Rough figures, taken from calculations and perturbed at random

Crystal	Symmetry	Case	Method	Transition level above valence band (0/-1) [eV]
monoclinic hafnium oxide	P2_1/c, monoclinic	Y_Hf-Nb_Hf	approximate HSE06	4.46